# Predictions of a model fitted to DFT for known or invented materials (not simulated directly)

amorphous 42.7La2O3-38.7HfO2-18.5Y2O3 (mol%)
functional: ML-r2SCAN with HSE06's shift
remark: a learned potential made the glass; this method failed a lab check
estimated Tauc gap: 5.25 eV

amorphous 56ZrO2-34.1TiO2-9.9La2O3 (mol%)
functional: ML-r2SCAN with HSE06's shift
remark: a learned potential made the glass; this method failed a lab check
estimated Tauc gap: 4.46 eV

amorphous 36.4SiO2-27.3TeO2-13.6La2O3-22.7HfO2 (mol%)
functional: ML-r2SCAN with HSE06's shift
remark: a learned potential made the glass; this method failed a lab check
estimated Tauc gap: 4.34 eV

amorphous Ge21In21Se58
functional: ML-r2SCAN with HSE06's shift
remark: a learned potential made the glass; this method failed a lab check
estimated Tauc gap: 1.22 eV

amorphous Ge36Sb4Te45S15
functional: ML-r2SCAN with HSE06's shift
remark: a learned potential made the glass; this method failed a lab check
estimated Tauc gap: 0.58 eV

amorphous 31.7La2O3-56.1ZnO-12.2Ta2O5 (mol%)
functional: ML-r2SCAN with HSE06's shift
remark: a learned potential made the glass; this method failed a lab check
estimated Tauc gap: 4.55 eV

amorphous 65.5SiO2-9.8Al2O3-19.5TiO2-5.2B2O3 (mol%)
functional: ML-r2SCAN with HSE06's shift
remark: a learned potential made the glass; this method failed a lab check
estimated Tauc gap: 4.67 eV

amorphous 67.1HfO2-17.6Al2O3-15.3BaO (mol%)
functional: ML-r2SCAN with HSE06's shift
remark: a learned potential made the glass; this method failed a lab check
estimated Tauc gap: 5.64 eV

a-Ge22Sb12Se46Te20
functional: ML-r2SCAN with HSE06's shift
remark: a learned potential made the glass; this method failed a lab check
estimated Tauc gap: 1.15 eV

amorphous Al79Zn21 oxide
functional: ML-r2SCAN with HSE06's shift
remark: a learned potential made the glass; this method failed a lab check
estimated Tauc gap: 4.47 eV

a-Al21Ge10Se69
functional: ML-r2SCAN with HSE06's shift
remark: a learned potential made the glass; this method failed a lab check
estimated Tauc gap: 1.81 eV

a-In33S40Se27
functional: ML-r2SCAN with HSE06's shift
remark: a learned potential made the glass; this method failed a lab check
estimated Tauc gap: 1.60 eV